ML estimates (not simulated directly).

Calculations on Cs₈Sb₂Te (Immm) with ML-r2SCAN+rVV10 yield an electron band mass of 0.30 m_e. With ML-r2SCAN meta-GGA, we obtain for YLa₃C₄ (P2/m) a predicted energy band gap of 0.00 eV. With ML-r2SCAN on a learned potential's paths, we obtain for O migration by the vacancy mechanism in YScO3 (R3c) (charge: -2, path: the easiest) a migration barrier of 0.72 eV. With ML-r2SCAN+rVV10, we obtain for CdBe₃S₄ (R3m) an average linear thermal expansion coefficient at room temperature of 7.4 10⁻⁶/K. Calculations on a neutral lutetium-site vacancy (V(Lu)) in Mn₂Lu₄O₉ (P-3c1) (under lutetium-rich conditions) with ML-r2SCAN meta-GGA yield an energy of formation of 8.79 eV. Calculations on Al₂O₃ covered by Pb₃Ni, with 2 O/nm² at the interface with ML-r2SCAN meta-GGA (remark: a learned potential made the glass; this method failed a lab check) yield an effective metal work function of 4.51 eV. Calculations on HfO₂ covered by Ta₃Pd with ML-r2SCAN meta-GGA (remark: a learned potential made the glass) yield a rigid work of separation of 2.92 J/m^2. Calculations on Ho3Ga4Ge4 (Immm) with ML-r2SCAN meta-GGA yield a bulk modulus K of 79 GPa. With ML-r2SCAN meta-GGA, we obtain for the (010) surface of Y5Se3 (Pnma) a WF of 3.08 eV. Calculations on BaSr₃Ca₁₆O₂₀ (C2/m) with ML-r2SCANh yield a low-frequency dielectric constant of 16.9. With ML-r2SCAN meta-GGA, we obtain for In₂F₃ (P2₁/c) a predicted energy band gap of 1.76 eV. With ML-HSE06 hybrid DFT, we obtain for C₄H₄O₃I₂ (P2₁2₁2₁) a predicted energy band gap of 3.99 eV. With ML-HSE06 + spin-orbit coupling, we obtain for AlAs0.125Sb0.875/HgSe on Al0.875Ga0.125Sb(001) (remark: this method failed a lab check) a VBM of AlAs₀.₁₂₅Sb₀.₈₇₅ relative to HgSe of 0.33 eV. With ML-r2SCAN+rVV10 with HSE06 band edges, we obtain for the Y₃Ge₅(011)/AlF₃(10-14) contact (remark: this method failed a lab check) an n-type Schottky barrier of 3.04 eV. Calculations on glassy Ge₁₁Sb₃₂Se₅₇ with ML-r2SCAN with HSE06's shift (remark: a learned potential made the glass; this method failed a lab check) yield a predicted E_g (Tauc) of 1.26 eV. Calculations on the CdTe/In₀.₁₂₅Al₀.₅Ga₀.₃₇₅As₀.₂₅Sb₀.₇₅ interface, pseudomorphic on Al₀.₁₈₇₅Ga₀.₈₁₂₅Sb(001) with ML-HSE06 + spin-orbit coupling (remark: this method failed a lab check) yield a CBM of In₀.₁₂₅Al₀.₅Ga₀.₃₇₅As₀.₂₅Sb₀.₇₅ relative to CdTe of 0.13 eV. Calculations on SrNi4In6 (I-42m) with ML-r2SCAN meta-GGA yield an E_f of -0.27 eV atom⁻¹. Calculations on amorphous Zn57In29Si14 oxide with ML-r2SCAN+rVV10 (remark: a learned potential made the glass) yield a Young modulus of 94 GPa. With an ML model of a dielectric-dependent hybrid + spin-orbit coupling, we obtain for SrZrO3/LaAl0.5In0.5O3 on SrTiO3(001) (remark: this method failed a lab check) a CBM of LaAl₀.₅In₀.₅O₃ relative to SrZrO₃ of 0.85 eV. Calculations on Tl₂MgO₄ (Cmcm) with ML-r2SCAN meta-GGA yield an E_f of -1.31 eV atom⁻¹. Calculations on MnPH₄Cl₃ (R3m) with ML-HSE06 with spin-orbit coupling where it matters, averaged at 300 K, over all directions yield an average hole effective mass (HSE06) of 2.98 m_e. Calculations on C10H18N4O2 (P21212) with ML-r2SCAN+rVV10 yield an effective hole mass of 8.9 m_e. With ML-HSE06 + spin-orbit coupling, we obtain for the ZnSe₁₋ₓTeₓ (x = 0.75)/InₓAl₁₋ₓP (x = 0.75) interface, pseudomorphic on InP(001) (remark: this method failed a lab check) a VBM of ZnSe₀.₂₅Te₀.₇₅ relative to In₀.₇₅Al₀.₂₅P of 0.42 eV. Calculations on HgIn₄P₄S (I-4) with ML-r2SCAN and r2SCAN+rVV10 yield a low-frequency dielectric constant of 14.4.